Surrogate-model predictions for materials that may not exist (not first-principles results).

Q: What does ML-r2SCAN+SOC give for tetragonal Ba8AgP5 (I-4)?
A: The conduction-band spin splitting Δc is 55.5 meV.